The numbers that follow are not calculations or measurements: all are machine-learned estimates of what the specified method would give. Some random noise has been added.

At the surrogate HSE06 level, the defect binding energy (pair and separate parts all uncharged, positive means bound) for the nearest-neighbour configuration of an added nickel atom on top of the layer and a single platinum adatom in ML WSe₂ is 1.9 eV.
Property: segregation energy; system: platinum at an interstitial site at an interface site in the ScAs (rock salt)/Si (001) stack (remark: an idealized interface); surrogate r²SCAN value: -1.9 eV.
Question: For a vacancy decorated with three Zn and one Bi on adjacent substitutional sites in diamond-cubic Ge, what is the total association energy (energy released when the vacancy and all dopants come together, all species neutral) in surrogate HSE06? Answer: 4.97 eV.
The relaxed work of separation (impurity left on the energetically preferred surface) for a layer of Cd (0001) on a substrate of Al-terminated AlB₂ (0001) with boron at a coverage of 0.57 ML sandwiched between them (remark: not checked against measurements), according to surrogate r²SCAN, is 0.6 J m⁻².
The surrogate HSE06 number for the binding energy (positive means attraction) for neutral pair from neutral constituents of the Au_i–Se_Ge pair in zinc-blende Si0.5Ge0.5 (alloy with ordered site occupancy) is 1.2 eV.
With the surrogate r²SCAN functional, the bulk-to-interface segregation energy for an extra niobium atom between lattice sites in the interfacial region of Yb/Si (111) (remark: an idealized interface) works out to -1.5 eV.
The surrogate r²SCAN+rVV10 data give the relaxed adhesion energy (work per area to split the interface, minimized over which surface keeps the impurity) for the interface between Na (110) and BaO (001) containing 1.3e15 fluorine atoms per square centimetre (remark: this method failed a lab check: a work of adhesion's change between two substrates) as 0.73 J m⁻².
The entry for Au (111) on O-terminated PtCoO₂ (0001) with a sheet density of 1.3e15 zirconium atoms per cm² between them (remark: this method has passed no lab check, and failed one on pairs that react) records the surrogate r²SCAN+rVV10 relaxed work of separation (cost per unit area of detaching the film, with the impurity on the more favourable face) as about 5.1 J m⁻².
For substitutional zinc at the interface of Nb₂Se (relaxed from COD 2106860) on Si (001) (remark: an idealized interface), the segregation energy (best interface site versus semiconductor bulk, negative values favour pile-up) expected from surrogate r²SCAN is -2.4 eV.
Method: surrogate HSE06; property: binding energy Eb (energy cost of separating the pair) for neutral pair from neutral constituents; structure: Cl on F's site next to interstitial vanadium in CaF2 (Fm-3m); value: 0.23 eV.
The table lists the surrogate r²SCAN+rVV10 relaxed work of adhesion for Ta-terminated Ta₂B (001) covered first with oxygen impurities at 7.5e14 cm⁻² and then with Ag (001) (remark: this method has passed no lab check, and failed one on pairs that react) as 1.23 J m⁻².
